Estimates, from a fitted model

# ML-estimated room-temperature resistivity [μΩ cm]
SrCo1.32Ni0.68As2, 68
SnGePt, 36.0
YAl0.9Si1.1, 35.1
RbFe2Bi2, 399
YNiIn3.87Si0.13, 26.3
Pd50Mn33In17, 28.7
Nd0.1Ho0.9Bi, 38.4
DyRh2O2C, 103